These calculated values have been blurred a little, so none is exact.

The approximate r2SCAN meta-GGA result for the ΔE (main interface site → interfacial interstitial site) of Cl_i at the In0.5Al0.5As/InP(001) heterointerface (areal density 1.43 × 10¹⁴ cm⁻²) (remark: a nearly equal site gives another shift) is 0.0 eV.
The table lists the approximate HSE06 hybrid DFT metastable charge-state transition level (+1/0) referenced to the VBM for Ge on Si's site next to interstitial H in β-Si3N4 (P63/m) as about 4.0 eV.
Approximate r2SCAN meta-GGA charge-state transition level (-1/-3) referenced to the VBM for gallium-site lithium adjacent to gallium-site lithium in β-gallium oxide (C2/m, monoclinic): 0.82 eV.
The approximate r2SCAN meta-GGA data give the grain-boundary segregation free energy ΔG_seg for Li dissolved in W at 700 K as -0.9 eV.
For the energy with respect to the principal interfacial site when replacing In in the eighth atomic plane of In0.5Ga0.5As of an interfacial Si impurity occupying the Al, Ga or In site in the In0.5Al0.5As-on-In0.5Ga0.5As(001) heterostructure (areal density 1.44 × 10¹⁴ cm⁻²), approximate r2SCAN meta-GGA yields 0.0 eV.
